Surrogate-model predictions

{"compound": "silicon", "system": "nearest-neighbour pair of the Li interstitial and a single F interstitial", "method": "estimated HSE06", "neutral complex dissociation energy [eV]": 1.57}
{"compound": "c-In2O3", "system": "V_In defect with one Y atom in place of a host In atom as its nearest neighbour", "method": "ML-predicted HSE06", "binding energy (positive if they attract) (Y_In(0) + v_In(+2) → Y_In–v_In(+2)) [eV]": 0.37}
{"compound": "beta-Ga2O3", "system": "Hf substituting for Ga paired with W substituting for Ga", "method": "ML-HSE06", "energy released by the reaction Hf_Ga(+1) + W_Ga(+1) → Hf_Ga–W_Ga(+2) [eV]": -0.31}
{"compound": "HfZrO4", "space_group": "Pc", "system": "S atom occupying an O site paired with a Zr_Hf substitution, an ordered alloy", "method": "surrogate HSE06", "binding energy (positive if they attract) (S_O(0) + Zr_Hf(-2) → S_O–Zr_Hf(-2)) [eV]": 0.63}
{"compound": "hexagonal La2O3", "system": "nearest-neighbor pair of a Be interstitial and a V_O vacancy", "method": "estimated HSE06", "remark": "shallow levels aren't counted", "transition level for +4/+2 relative to the VBM [eV]": 3.18}
{"compound": "4H-SiC", "system": "complex of O at a C site and Zn replacing a C atom", "method": "ML-predicted HSE06", "energy released by the reaction O_C(+2) + Zn_C(-1) → O_C–Zn_C(+1) [eV]": 1.72}
{"compound": "α-Al2O3", "system": "Cl_O-Fe_i complex", "method": "ML-HSE06", "binding energy (positive if they attract) (Fermi level at the valence band's top) [eV]": -1.06}
{"compound": "monoclinic HfO2", "system": "Mg-on-Hf substitution directly beside Te on the O sublattice", "method": "ML-estimated HSE06", "binding energy, neutral complex from neutral partners [eV]": 3.95}
{"compound": "zinc-blende CdTe", "system": "nearest-neighbor pair of phosphorus in place of one cadmium atom and a Ge_Cd substitution", "method": "ML-estimated HSE06", "binding energy (attraction positive) for Ge_Cd(0) + P_Cd(-1) → Ge_Cd–P_Cd(-1) [eV]": 0.31}
{"compound": "wurtzite GaN", "system": "complex of a single Li atom replacing Ga and Ba substituting for Ga at nearest-neighbour separation", "method": "ML-HSE06", "binding energy (positive if they attract) (between neutral defects) [eV]": 2.06}
{"compound": "Si2N2O", "space_group": "Cmc21", "system": "first-neighbour pair formed by Mg occupying one Si site and the N monovacancy", "method": "ML-predicted HSE06", "binding energy evaluated at mid-gap [eV]": 3.13}
{"compound": "wurtzite AlN", "system": "nearest-neighbor pair of a Li interstitial and an Al vacancy", "method": "ML-HSE06", "remark": "shallow levels aren't counted", "CBM-referenced depth of ε(0/-1) [eV]": 3.95}